ML-r²SCAN gives BaGeOS2 (space group P212121, #19) an ε_∞ of 3.98.
ML-r²SCAN predicts that AsH2KO3 (space group Ima2, #46) has an ε_∞ of 2.55.